Estimates, from a fitted model

ML-estimated Debye temperature [K]:
CoFeMnV is 440
Ba₀.₈₆Sr₀.₁₄Pb₃ is 130
Cr₀.₈₉Ru₀.₁₁ is 540
Ti0.815S0.052Fe1.463Sb is 370
GeIrSe is 370
IrNbTaTm is 230
SnTe0.04Se1.96 is 180
HfAu₁.₅₂Al₀.₄₈ is 200